According to ML-r²SCAN+rVV10 with HSE06 band edges, Co2FeAl (110) deposited on SnO (001) (remark: this method failed a lab check) has an electron barrier of -0.17 eV.
At the ML-r²SCAN+rVV10 with HSE06 band edges level, Cs (110) deposited on Si2N2O (110) (remark: this method failed a lab check) shows an electron barrier of 2.92 eV.